A fitted model's guesses for possibly hypothetical materials (not simulated directly):

P-421m AgYTe2(101) on Fdd2 Ag2O3(110) by ML-r²SCAN+rVV10 (remark: this method failed a lab check) → ideal work of separation (W_sep) 3.47 J/m2
Fm-3m KI(100) on P-3m1 BaMg2As2(0001), fit 3 by ML-r²SCAN+rVV10 (remark: this method failed a lab check) → ideal work of separation (W_sep) 0.38 J/m2